Estimated by a model fitted to DFT

{"formula": "orthorhombic perovskite SrNbO3(100) on top of orthorhombic SrZrO3(001)", "xc": "ML-r²SCAN+rVV10", "remark": "this method failed a lab check: work of separation", "interfacial work of separation [J/m²]": 2.9}
{"formula": "Pm-3m VTc(110) on Fm-3m ZrB12(110)", "xc": "ML-r²SCAN+rVV10", "interfacial work of separation [J/m²]": 5.8}
{"formula": "tetragonal NbTe4(100) on top of CaFe2O4-type SrY2O4(001)", "xc": "ML-r²SCAN+rVV10", "remark": "this method failed a lab check: work of separation", "interfacial work of separation [J/m²]": 0.6}
{"formula": "cubic ZrIr3(111) on top of hexagonal La(0001)", "xc": "ML-r²SCAN+rVV10", "interfacial work of separation [J/m²]": 3.7}
{"formula": "Pm-3m Pd3Sn(100) on P21/c Pt5Se4(001)", "xc": "ML-r²SCAN+rVV10", "interfacial work of separation [J/m²]": 2.1}
{"formula": "B1 HoS(100) on top of orthorhombic Bi2TeO5(100)", "xc": "ML-r²SCAN+rVV10", "remark": "this method failed a lab check: work of separation", "interfacial work of separation [J/m²]": 1.7}
{"formula": "cubic K2O(110) on top of cubic KBr(110)", "xc": "ML-r²SCAN+rVV10", "interfacial work of separation [J/m²]": 0.7}
{"formula": "P63/mmc Zn(0001) on Pnma BaCl2(001)", "xc": "ML-r²SCAN+rVV10", "remark": "this method failed a lab check: work of separation", "interfacial work of separation [J/m²]": 0.4}
{"formula": "rutile-type RuO2(100) on top of tetragonal MgH2(110)", "xc": "ML-r²SCAN+rVV10", "remark": "this method failed a lab check: work of separation", "interfacial work of separation [J/m²]": 2.3}
{"formula": "cubic Laves phase YRh2(111) on top of face-centered cubic Ac(111)", "xc": "ML-r²SCAN+rVV10", "interfacial work of separation [J/m²]": 2.7}
{"formula": "Pnma NiSi(111) on P63/mmc Co(0001)", "xc": "ML-r²SCAN+rVV10", "interfacial work of separation [J/m²]": 4.3}
{"formula": "tetragonal Nb5Si3(110) on top of trigonal PtSe2(0001)", "xc": "ML-r²SCAN+rVV10", "interfacial work of separation [J/m²]": 2.3}
{"formula": "cubic Cs2GeF6(110) on top of cubic PbSe(110)", "xc": "ML-r²SCAN+rVV10", "interfacial work of separation [J/m²]": 0.3}
{"formula": "cubic K2PdCl6(111) on top of CrVO4-type InVO4(010)", "xc": "ML-r²SCAN+rVV10", "interfacial work of separation [J/m²]": 0.4}
{"formula": "I4/mmm NbGa3(112) on Im-3m Li(100)", "xc": "ML-r²SCAN+rVV10", "interfacial work of separation [J/m²]": 1.9}
{"formula": "I4/mmm Ba2HfS4(001) on Pnna GeAsSe(001)", "xc": "ML-r²SCAN+rVV10", "interfacial work of separation [J/m²]": 0.3}
{"formula": "cubic AcH2(111) on top of TiAl3-type NbGa3(101)", "xc": "ML-r²SCAN+rVV10", "interfacial work of separation [J/m²]": 2}
{"formula": "tetragonal CuAu(110) on top of cubic GeTe(100)", "xc": "ML-r²SCAN+rVV10", "remark": "this method failed a lab check: work of separation", "interfacial work of separation [J/m²]": 1.4}
{"formula": "rhombohedral Y2C(0001) on top of zircon-type YVO4(100)", "xc": "ML-r²SCAN+rVV10", "remark": "this method failed a lab check: work of separation", "interfacial work of separation [J/m²]": 2.1}
{"formula": "γ-Ni(100) on top of rhombohedral Al2O3(0001)", "xc": "ML-r²SCAN+rVV10", "remark": "this method failed a lab check: work of separation", "interfacial work of separation [J/m²]": 1.5}
{"formula": "Fm-3m Cu(110) on Pm-3m CsPbBr3(110)", "xc": "ML-r²SCAN+rVV10", "remark": "this method failed a lab check: work of separation", "interfacial work of separation [J/m²]": 0.7}
{"formula": "Pnma GeS(100) on P42/nmc HfO2(001)", "xc": "ML-r²SCAN+rVV10", "interfacial work of separation [J/m²]": 0.4}
{"formula": "ζ-Fe2N-type W2C(111) on top of cubic Mo3Ge(100)", "xc": "ML-r²SCAN+rVV10", "interfacial work of separation [J/m²]": 4.8}
{"formula": "CuPd(110)/Ta2O5(111) interface", "xc": "ML-r²SCAN+rVV10", "remark": "this method failed a lab check: a work of adhesion's change between two substrates", "interfacial work of separation [J/m²]": 1.1}
{"formula": "hexagonal NbSi2(0001) on top of rhombohedral KHoS2(0001)", "xc": "ML-r²SCAN+rVV10", "remark": "this method failed a lab check: work of separation", "interfacial work of separation [J/m²]": 0.3}
{"formula": "hexagonal close-packed Os(0001) on top of orthorhombic Zr3AlN(010)", "xc": "ML-r²SCAN+rVV10", "interfacial work of separation [J/m²]": 5}
{"formula": "tetragonal NbAs(001) on top of PuBr3-type DyCl3(001)", "xc": "ML-r²SCAN+rVV10", "remark": "this method failed a lab check: work of separation", "interfacial work of separation [J/m²]": 1.1}
{"formula": "cubic RbBr(100) on top of cubic BAs(100)", "xc": "ML-r²SCAN+rVV10", "interfacial work of separation [J/m²]": 0.4}
{"formula": "Sc(0001)/NiSi(111) interface", "xc": "ML-r²SCAN+rVV10", "remark": "this method has passed no lab check, and failed one on pairs that react", "interfacial work of separation [J/m²]": 4}
{"formula": "hexagonal AuSn(10-10) on top of hexagonal InGaO3(0001)", "xc": "ML-r²SCAN+rVV10", "remark": "this method failed a lab check: work of separation", "interfacial work of separation [J/m²]": 1.3}
{"formula": "cubic ScPd3(100) on top of NaCl-type LiI(100)", "xc": "ML-r²SCAN+rVV10", "remark": "this method failed a lab check: work of separation", "interfacial work of separation [J/m²]": 0.8}
{"formula": "rutile-type RuO2(100) on top of rhombohedral LiCoO2(0001)", "xc": "ML-r²SCAN+rVV10", "remark": "this method failed a lab check: work of separation", "interfacial work of separation [J/m²]": 1.1}